| Compound | Space group | Method | Compression modulus [GPa] |
|---|---|---|---|
| Rb3U3Ni2F22 | R-3 | ML-r2SCAN+U | 24.4 |